formula, symmetry, theory, C33 [GPa]
monoclinic NH4SmI4, P2/c, ML-r2SCAN, 18
Ge2GaSbO6, R3, ML-r2SCAN+U and HSE06, 20
tetragonal Ba3SrAl2P4, P-4m2, ML-r2SCAN, 69
trigonal Y8Sc7Ga2Pd2Se6, P3m1, ML-r2SCAN, 127